These notes report only estimates from a machine-learned model of what the named methods would give, not calculations or measurements. Some random noise has been added.

According to estimated r²SCAN, the segregation energy (dopant energy at the best interface site minus that inside the semiconductor) for the vanadium interstitial at the boundary between SiGe (110) and a film of V5Si3 (remark: an idealized interface) equals about -3.3 eV.
The estimated HSE prediction for the E_b (isolated defects minus complex) for neutral pair from neutral constituents of a defect pair of P on the Si site and Zr on the Ge site in zinc blende SiGe (ordered alloy structure) is 1.36 eV.
Method: estimated r²SCAN; property: interface segregation energy (referenced to the dopant inside the semiconductor, negative if the best interface site attracts it); structure: HfIr3 on SiGe (110) with interstitial Cr at the interface (remark: an idealized interface); value: -1.3 eV.
The estimated HSE number for the neutral-interstitial binding energy of the vacancy-dopant cluster S2V in diamond cubic Si with a single Li interstitial attached is 1.5 eV.
For reference, the estimated r²SCAN bulk-to-interface segregation energy for Pt (fcc) on Si (100) with one Zn atom in an interstitial position at the interface (remark: an idealized interface) is -2.8 eV.
The estimated r²SCAN+rVV10 relaxed work of adhesion for the Pt (001)/Li-terminated LiAlO2 (101) stack with 2.4 atoms/nm² of S between the layers (remark: this method failed a lab check: a work of adhesion's change between two substrates) is 0.8 J/m2.
The segregation energy (energy change on moving the dopant from inside the semiconductor to its most stable interface site) that estimated r²SCAN assigns to an interface between Ni2Si and Ge (111) containing one Cu atom in an interstitial position (remark: an idealized interface) is -1.83 eV.
Property: relaxed interfacial work of separation; system: the interface between Ta (110) and tetragonal zirconia-type HfO2 (101) containing an amount of O equivalent to 0.56 ML (remark: not checked against measurements); estimated r²SCAN value: 1.4 J/m2.
According to estimated HSE, the complex binding energy (neutral defects, > 0 is attractive) for the Sn(Si)–Ba(Si) pair in Si equals 0.3 eV.
Q: What is the estimated HSE interstitial trapping energy for a dopant-vacancy complex of composition Te4V in Si with S at an interstitial site attached (remark: all defects neutral)? A: 0.43 eV.
